These calculated values have been blurred a little, so none is exact

With approximate DFT-r2SCAN, we obtain for sulfur interstitial migration in calcium fluoride (space group No. 225) (fluorite-type, 2+ charge state) a migration barrier (in all three dimensions) of 1.74 eV. Calculations on the selenium–vacancy pair moving on the sulfur sublattice in zinc sulfide (space group No. 216) (zinc-blende, neutral charge state) with approximate DFT-HSE06 (remark: The r2SCAN search in 64 sites also met a path whose top is at only about 2.9 eV; The lowest form's or the saddle's largest moves, in the smaller cell and then in HSE06, add up to over 0.8 Å, so HSE06's value is less sure) yield a migration barrier (in all three dimensions) of 3.23 eV. Calculations on phosphorus interstitial migration in silicon carbide (space group No. 216) (3C, 1+ charge state, unpaired electrons: 2) with approximate DFT-r2SCAN (remark: If the spin changes on the way, to 0 unpaired electrons, the barrier in HSE06 could be as low as 2.20 eV) yield a migration barrier (in all three dimensions) of 2.4 eV. Calculations on fluorine interstitial migration in indium phosphide (1- charge state) with approximate DFT-r2SCAN yield a migration barrier (in all three dimensions) of 0.8 eV. Calculations on the arsenic–vacancy pair moving on the nitrogen sublattice in aluminum nitride (1+ charge state) with approximate DFT-r2SCAN yield a migration barrier (within the (0 0 1) plane) of 4.99 eV. Calculations on oxygen interstitial migration in silicon (neutral charge state) with approximate DFT-HSE06 (remark: At the highest saddle the closed shell isn't the lowest electronic state) yield a migration barrier (in all three dimensions) of 2.89 eV. Calculations on nitrogen interstitial migration in yttrium fluoride (space group No. 62) (orthorhombic, 3- charge state) with approximate DFT-r2SCAN (remark: r2SCAN's barrier changed by +0.31 eV from the smaller supercell to the larger, so it may not be converged in the cell's size) yield a migration barrier (along [0 0 1]) of 1.57 eV. Calculations on the fluorine–vacancy pair moving on the oxygen sublattice in beryllium oxide (space group No. 186) (wurtzite, 3+ charge state) with approximate DFT-r2SCAN (remark: The guest and the vacancy have formal charges of one sign, so they may repel, and be kept together only by the definition) yield a migration barrier (within the (0 0 1) plane) of 1.59 eV. With approximate DFT-r2SCAN, we obtain for hydrogen interstitial migration in aluminum arsenide (1- charge state) a migration barrier (in all three dimensions) of 1.51 eV. With approximate DFT-HSE06, we obtain for cobalt interstitial migration in carbon (space group No. 227) (diamond-cubic, 1+ charge state, unpaired electrons: 2) a migration barrier (in all three dimensions) of 0.96 eV. Calculations on N migration by the vacancy mechanism in Y2O3 (space group Ia-3) (bixbyite, on O's site, paired with a vacancy of O, charge -1) with approximate DFT-r2SCAN (remark: At the highest saddle the closed shell isn't the lowest electronic state) yield a migration barrier (in all three dimensions) of 2.53 eV. Calculations on the platinum–vacancy pair moving on the aluminum sublattice in aluminum with approximate DFT-r2SCAN yield a migration barrier (in all three dimensions) of 1.13 eV. Calculations on zirconium interstitial migration in gallium arsenide (1+ charge state, unpaired electrons: 3) with approximate DFT-r2SCAN (remark: If the spin changes on the way, to 1 unpaired electrons, the barrier in r2SCAN could be as low as 1.26 eV) yield a migration barrier (in all three dimensions) of 2.36 eV. Calculations on Ar migration by the interstitial mechanism in ZrO2 (space group P21/c) (monoclinic, charge 0) with approximate DFT-HSE06 yield a migration barrier (within the (1 0 0) plane) of 2.05 eV. Calculations on the titanium–vacancy pair moving on the hafnium sublattice in hafnium oxide (space group No. 14) (monoclinic, 4- charge state) with approximate DFT-HSE06 yield a migration barrier (along [0 0 1]) of 2.45 eV.